Calculated results with some random noise added

1. ferroelectric orthorhombic HfO2, N on O's site: approximate HSE06 (remark: the host may rearrange around N_O(+7); N_O(+7) may not be converged; the host may rearrange around N_O(+5); N_O(+5) may not be converged) +7/+5 level, VBM-referenced -0.19 eV
2. bixbyite In2O3 in Ia-3, nearest-neighbor pair of Hf substituting for In and C at an O site: approximate HSE06 (remark: C_O–Hf_In(+2) has rearranged away from the named sites) thermodynamic charge transition level (+2/0) from the valence band 2.55 eV
3. α-quartz SiO2, complex of the C_O substitutional defect and the Ge-on-Si substitution at nearest-neighbour separation: approximate HSE06 (remark: C_O–Ge_Si can rearrange into a lower defect) 0/-1 ionization level above the VBM 4.8 eV
4. rutile TiO2, V_O vacancy: approximate HSE06 (remark: sensitive to the host's soft mode) (+2/+1) level measured from the valence band maximum 3.26 eV
5. Hf0.5Zr0.5O2 in hafnia's polar orthorhombic form, with Hf and Zr in alternate (001) planes, La substituting for Hf and La occupying one Hf site on neighbouring sites: approximate HSE06 (remark: the host may rearrange around La_Hf–La_Hf(0); La_Hf–La_Hf(-2) can rearrange into a lower defect; La_Hf–La_Hf can rearrange into a lower defect) thermodynamic charge transition level (0/-2) from the valence band 1.24 eV
6. wurtzite GaN in P63mc, C on N's site: approximate HSE06 transition level above valence band (+1/0) 0.23 eV
7. alpha-Al2O3 in R-3c, first-neighbour pair formed by C substituting for Al and the La_Al substitutional defect: approximate HSE06 E(+1/0) − E_VBM 4.52 eV
8. periclase (MgO), N_O substitution next to Na at a Mg site: approximate HSE06 transition level above valence band (+3/0) 1.39 eV